Estimates for ideal, clean interfaces

ScPt3(111)/TiAl3(112) by ML-predicted r²SCAN+rVV10 → work of separation 4.39 J m-2
Sr(001) on Sr2TiO4(001) by ML-predicted r²SCAN+rVV10 (remark: this method failed a lab check: a work of adhesion's change between two substrates) → work of separation 0.57 J m-2
BaSiO3(001)/Al4CO4(010) by ML-predicted r²SCAN+rVV10 → work of separation 0.99 J m-2
Pna21 LiB3O5(100) on Fm-3m GeTe(110) by ML-predicted r²SCAN+rVV10 → work of separation 0.54 J m-2
Bi(0001)/Rh(100) by ML-predicted r²SCAN+rVV10 → work of separation 2.42 J m-2
CaI2(0001)/AgAuF4(112) by ML-predicted r²SCAN+rVV10 → work of separation 0.24 J m-2
Li(110) on C-ended Ti3AlC(111) (antiperovskite structure) by ML-predicted r²SCAN+rVV10 (remark: this method has passed no lab check, and failed one on pairs that react) → work of separation 2.39 J m-2
I4/mmm NbGa3(112) on Pm-3m LuMg(110) by ML-predicted r²SCAN+rVV10 → work of separation 2.65 J m-2
NbAu2(10-10)/ScPt3(110) by ML-predicted r²SCAN+rVV10 → work of separation 4.89 J m-2
P4/mbm Hf3Si2(110) on R-3m PtCoO2(0001) by ML-predicted r²SCAN+rVV10 → work of separation 7.34 J m-2
Zr3Te(100)/BiOI(001) by ML-predicted r²SCAN+rVV10 (remark: this method failed a lab check: work of separation) → work of separation 0.93 J m-2
LaSeF(10-12)/AlO2H(100) by ML-predicted r²SCAN+rVV10 → work of separation 0.71 J m-2
RuAl(100)/MgSiAs2(101) by ML-predicted r²SCAN+rVV10 (remark: this method failed a lab check: work of separation) → work of separation 4.17 J m-2
Rh(111) on NbSi2(11−21) (C40 structure) by ML-predicted r²SCAN+rVV10 (remark: this method has passed no lab check, and failed one on pairs that react) → work of separation 5.21 J m-2
cubic TaN(100)/InGaSb2(100) [zincblende (110)] by ML-predicted r²SCAN+rVV10 (remark: this method failed a lab check: work of separation) → work of separation 1.12 J m-2
AcH2(110)/TaSi2(0001) by ML-predicted r²SCAN+rVV10 → work of separation 1.94 J m-2
Nb5Te4(100)/SiO2(001) (P41212) by ML-predicted r²SCAN+rVV10 (remark: this method failed a lab check: work of separation) → work of separation 1.06 J m-2
Fd-3m LaMg2(111) on R-3m CsICl2(01-12) by ML-predicted r²SCAN+rVV10 (remark: this method failed a lab check: work of separation) → work of separation 2.21 J m-2
hexagonal NbN(10-10)/TiGa3(001) by ML-predicted r²SCAN+rVV10 → work of separation 2.79 J m-2
Fd-3m ZrMo2(111) on P63mc BeO(0001)A by ML-predicted r²SCAN+rVV10 (remark: this method failed a lab check: work of separation) → work of separation 2.91 J m-2
Al(111)/PbS(111) by ML-predicted r²SCAN+rVV10 (remark: this method failed a lab check: work of separation) → work of separation 0.46 J m-2
Ge(110)/CoF2(100) by ML-predicted r²SCAN+rVV10 → work of separation 0.95 J m-2
Pnma ZrGe(110) on Cmcm ZrSi(010) by ML-predicted r²SCAN+rVV10 → work of separation 2.28 J m-2
Ca2SnO4(101)/Au2O3(100) by ML-predicted r²SCAN+rVV10 → work of separation 1.75 J m-2
Nb3Sn(110)/TiGa3(112) by ML-predicted r²SCAN+rVV10 → work of separation 4.15 J m-2
Ti(0001)/Zr2InN(0001) by ML-predicted r²SCAN+rVV10 → work of separation 4.06 J m-2
Ba(110) on baddeleyite-type HfO2(−111) by ML-predicted r²SCAN+rVV10 (remark: this method failed a lab check: a work of adhesion's change between two substrates) → work of separation 0.94 J m-2
YZn(100)/PdGe(101) by ML-predicted r²SCAN+rVV10 → work of separation 3.13 J m-2
I-43m Ca4Al6O13(100) on Pna21 ZnCl2(010) by ML-predicted r²SCAN+rVV10 → work of separation 0.78 J m-2
Fm-3m PtIn2(111) on F-43m AlAs(111)A by ML-predicted r²SCAN+rVV10 (remark: this method failed a lab check: work of separation) → work of separation 1.35 J m-2
ThCu2P2(0001)/MoSe2(0001) by ML-predicted r²SCAN+rVV10 → work of separation 0.58 J m-2
Sc2C(10-10)/Ta3N5(110) by ML-predicted r²SCAN+rVV10 (remark: this method failed a lab check: work of separation) → work of separation 4 J m-2